Rough figures, taken from calculations and perturbed at random.

The approximate HSE number for the (+1/0) CTL below the CBM of the Ti_Hf-Y_Zr associate in ordered Hf0.5Zr0.5O2 (Pc, No. 7, modeled as an ordered alloy) (remark: the host may rearrange around Ti_Hf–Y_Zr(+1)) is 5.3 eV.
With the approximate HSE functional, the (+1/0) CTL below the CBM for In on Ga's site next to P on N's site in wurtzite GaN (P63mc) works out to about 2.9 eV.
For Pt on Si's site next to interstitial H in diamond cubic Si (Fd-3m), approximate HSE gives the (0/−1) CTL below the CBM as about 0.22 eV.
For the S_C-S_C associate in diamond (carbon) (remark: S_C–S_C(+3) may not be converged), approximate HSE gives the (+3/+2) CTL below the CBM as about 5.1 eV.
With exchange and correlation described by approximate HSE, the (+1/0) CTL below the CBM for the Ga_Mg-Va_O associate in MgO (magnesia) is about 0.7 eV.
For S on O's site next to Sc on Hf's site in monoclinic HfO2 (P21/c) (remark: S_O–Sc_Hf(+5) may not be converged; a level of S_O–Sc_Hf may be missing), the (+5/+3) CTL below the CBM at the approximate HSE level of theory is about 4.93 eV.
If approximate HSE is used for Sr on Hf's site next to Ti on Hf's site in HfO2 (Pca21), the resulting (−2/−3) CTL below the CBM is about 1.93 eV.
We report the approximate HSE (+3/+1) CTL below the CBM for Cl_O in monoclinic zirconium oxide (remark: the host may rearrange around Cl_O(+3)) as about 4.61 eV.
Going by approximate HSE, the (−2/−3) CTL below the CBM for the Cl_S-Va_Mo associate in 2H-molybdenum(IV) sulfide (remark: Cl_S–v_Mo(-3) may not be converged) should be about -0.04 eV.
In approximate HSE, the (−2/−3) CTL below the CBM associated with the Al_Hf-Ti_Hf associate in ferroelectric orthorhombic hafnium dioxide is 0.60 eV.
The (−2/−3) CTL below the CBM obtained with approximate HSE for the Ca_Ga-Li_Ga associate in GaN (gallium(III) nitride) is about 0.56 eV.
Based on approximate HSE, the (+2/+1) CTL below the CBM for the H_i-O_i associate in ferroelectric orthorhombic hafnium dioxide is estimated at 5.21 eV.
For the Ba_Hf-La_Hf associate in monoclinic hafnium dioxide (P21/c, No. 14) (remark: the host may rearrange around Ba_Hf–La_Hf(0); the host may rearrange around Ba_Hf–La_Hf(-1)), approximate HSE gives the (0/−1) CTL below the CBM as about 4.6 eV.
For Va_O in A-type lanthanum(III) oxide, the approximate HSE (0/−2) CTL below the CBM is about 0.50 eV.
